Rough figures, taken from calculations and perturbed at random

Crystal & Symmetry & System & Functional & Remark & Result \\
\hline
silicon & - & Au on Si's site next to Sn on Si's site & approximate HSE06 & - & transition level for +1/0 relative to the VBM -0.04 eV \\
wurtzite ZnO & P63mc & Mg occupying one Zn site in the first coordination shell of Ag on the Zn sublattice & approximate HSE06 & - & location of ε(0/-1) above the valence band edge 1.15 eV \\
zinc-blende BAs & - & As at a site normally held by B immediately neighbouring one Be atom in place of a host B atom & approximate HSE06 & - & transition level above valence band (0/-1) 1.64 eV \\
monoclinic Ga2O3 & - & single Ga vacancy directly beside the Ge_Ga substitutional defect & approximate HSE06 & - & transition level above valence band (0/-2) 1.81 eV \\
HfZrO4 & Pc & C_O substitutional defect next to one Ta atom in place of a host Hf atom, an ordered alloy & approximate HSE06 & the host may rearrange around C_O–Ta_Hf(+7); C_O–Ta_Hf(+7) may not be converged & +7/+3 level relative to the VBM 2.1 eV \\
monoclinic ZrO2 & P21/c & substitutional germanium on the zirconium sublattice paired with yttrium at a zirconium site & approximate HSE06 & - & ε(-1/-3) − E_V 4.88 eV \\
bulk 2H-MoS2 & - & V_S vacancy beside F substituting for S & approximate HSE06 & F_S–v_S(+1) has its parts in two layers & +1/0 thermodynamic level (from VBM) 0.69 eV \\
4H-SiC & P63mc & V_Si vacancy & approximate HSE06 & v_Si(+1) can rearrange into a lower defect; v_Si can rearrange into a lower defect; at or just beyond a band edge in HSE06 & location of ε(+1/0) above the valence band edge 0.68 eV \\
zinc-blende GaAs & - & nearest-neighbor pair of the arsenic vacancy and a C_As substitution & approximate HSE06 & - & location of ε(+2/0) above the valence band edge 0.74 eV \\
monoclinic HfO2 & - & substitutional W on the Hf site next to C at a site normally held by O & approximate HSE06 & the host may rearrange around C_O–W_Hf(+8); C_O–W_Hf(+8) may not be converged; the host may rearrange around C_O–W_Hf(+7); C_O–W_Hf(+7) may not be converged; C_O–W_Hf can rearrange into a lower defect & transition level above valence band (+8/+7) 1.5 eV \\
zinc-blende SiGe & - & Sb_Si-V_Si complex, an ordered alloy & approximate HSE06 & Sb_Si–v_Si(+1) can rearrange into a lower defect; Sb_Si–v_Si(0) can rearrange into a lower defect; Sb_Si–v_Si can rearrange into a lower defect & E(+1/0) − E_VBM -0.22 eV \\
wurtzite GaN & - & Be_Ga-Be_Ga pair & approximate HSE06 & - & (-1/-2) level measured from the valence band maximum 1.21 eV \\
cubic diamond (C) & - & C_i defect directly beside substitutional Al on the C site & approximate HSE06 & the host may rearrange around Al_C–C_i(-3) & location of ε(-2/-3) above the valence band edge 4.46 eV \\
wurtzite AlN & - & Si-on-Al substitution with one Zr atom in place of a host Al atom as its nearest neighbour & approximate HSE06 & - & +2/+1 level relative to the VBM 3.38 eV \\
α-Al2O3 & - & complex of a C_Al substitution and a La_Al substitution & approximate HSE06 & C_Al–La_Al(+3) may not be converged; the host may rearrange around C_Al–La_Al(+3) & location of ε(+3/+2) above the valence band edge 0.13 eV \\
α-quartz SiO2 & - & one As atom in place of a host Si atom in the first coordination shell of a single Mg atom replacing Si & approximate HSE06 & As_Si–Mg_Si(-3) has rearranged away from the named sites; the host may rearrange around As_Si–Mg_Si(-3); As_Si–Mg_Si(-3) may not be converged & ε(-1/-3) referenced to the valence band edge 6.92 eV \\
α-quartz GeO2 & P3121 & substitutional nitrogen on the oxygen sublattice & approximate HSE06 & - & transition level above valence band (+1/0) 1.3 eV \\
zinc-blende InP & - & In vacancy beside a C_P substitution & approximate HSE06 & C_P–v_In(+3) can rearrange into a lower defect; C_P–v_In(+1) can rearrange into a lower defect; C_P–v_In can rearrange into a lower defect & transition level above valence band (+3/+1) 0.88 eV \\
beta-Si3N4 & - & Al_Si-Si_N pair & approximate HSE06 & - & location of ε(0/-2) above the valence band edge 3.64 eV \\
MgO & Fm-3m & N on the O site & approximate HSE06 & - & +1/0 level, VBM-referenced 0.93 eV \\
rutile SnO2 & - & Sn vacancy beside Nb in place of one Sn atom & approximate HSE06 & the host may rearrange around Nb_Sn–v_Sn(0); Nb_Sn–v_Sn can rearrange into a lower defect & ε(0/-2) referenced to the valence band edge 2.15 eV \\
zircon-type HfSiO4 & - & O vacancy and La substituting for Hf on neighbouring sites & approximate HSE06 & - & -1/-2 charge-state transition energy above the VBM 6.46 eV \\
h-BN & P63/mmc & C_N substitutional defect as a nearest neighbour of the Al_B substitutional defect & approximate HSE06 & - & thermodynamic charge transition level (+1/0) from the valence band 1.24 eV \\
diamond-cubic Ge & Fd-3m & nearest-neighbour pair of one B atom in place of a host Ge atom and S occupying one Ge site & approximate HSE06 & - & transition level above valence band (+1/0) 0.35 eV \\
bixbyite Y2O3 & - & Hf replacing an Y atom next to Si substituting for Y & approximate HSE06 & - & +2/0 level relative to the VBM 3.9 eV \\